compound & theory & remark & hole barrier from the first layer into the second [eV] \\
\hline
Pb$_{0.5}$Ba$_{0.5}$TiO$_{3}$–KTaO$_{3}$ heterointerface on a (001) PbSnO$_{3}$ substrate & an ML model of a dielectric-dependent hybrid + spin-orbit coupling & this method failed a lab check & 0.68 \\